A fitted model's guesses for materials that may not exist

Crystal & Space group & Method & Result \\
\hline
MgZnCdAs$_2$ (magnesium zinc cadmium arsenide) & P1, triclinic & ML-r2SCAN and r2SCAN+rVV10 & electronic contribution to the dielectric constant 12.8 \\
SrBeCl4 & Pbcn & ML-r2SCAN and r2SCAN+rVV10 & electronic contribution to the dielectric constant 2.82 \\
As$_2$S$_2$ & P6$_3$/mmc, hexagonal & ML-hybrid DFT (HSE06) & electronic contribution to the dielectric constant 8.2 \\
K$_3$InSb$_2$ (potassium indium antimonide) & Ibam, orthorhombic & ML-hybrid DFT (HSE06) & electronic contribution to the dielectric constant 6.66 \\
ZnLaPS & R3m, rhombohedral & ML-DFT (r2SCAN) & high-frequency dielectric constant ε$_∞$ (r2SCAN) 8.3 \\
scheelite-type yttrium chromate(V) & - & ML-HSE06, on the structure from r2SCAN+U & electronic contribution to the dielectric constant 4.58 \\
Sr3Mg3Bi8Te3S15 & Pm-3m & ML-DFT (r2SCAN) & high-frequency dielectric constant ε$_∞$ (r2SCAN) 11.8 \\
BaScAlTiO$_6$ & P2$_1$/c, monoclinic & ML-DFT (r2SCAN) & high-frequency dielectric constant ε$_∞$ (r2SCAN) 3.72 \\